Estimates, from a fitted model

Columns: ML-estimated Young modulus [GPa]; ML-estimated formation enthalpy [eV/atom]
SiC0.937Se0.08B0.015, 357 -0.33
FeNbS4, 78 -0.9
FePt0.85Ni0.15, 220 -0.21
ZrC0.8645N0.0455, 392 -1.1
LiSi2P3, 100 -0.46
AlS, 53 -1.2
Co6Ni16Ge7, 197 -0.26
AlSiFe (Cmcm), 244 -0.36
LiGaSn, 71 -0.26
Nb4B3, 437 -0.71
ScSbO4, 256 -2.7
InSi2, 78 0.09
Ti0.6Zr0.4B2 (P6/mmm, No. 191), 552 -1.1
V0.25Nb0.75C0.88, 450 -0.68
Nb0.76Ni2.24, 230 -0.32
Cr1.36Pt2.64, 315 -0.22
CInOTi3, 234 -1.4
Ti2V2O3N, 262 -2.3
Ni0.08Ag0.92, 96 0.05
Nb0.5Co2.5, 227 -0.11
Mo0.92Rh0.08, 291 0.01
Zr0.97Hf0.03C0.94, 399 -1.1
ScNiAl5, 174 -0.50
DyAgS2, 63 -1.5
BaH6C6O4, 25.2 -0.73
Sc1.8Y0.2O3, 231 -3.9
Ti0.11W0.89 (Im-3m, No. 229), 362 -0.08
Bi2Rh0.95Pd0.05, 100 -0.18
BaMg4Co2N4, 137 -0.69
Ge2V2C3N, 232 -0.16
DyInRu2C, 177 -0.38
O3TbY, 189 -3.9